Machine-learning estimates, not calculations

3C-SiC, Sc_C–V_C pair, q = -1 | ML-r2SCAN | long-range migration barrier 5.38 eV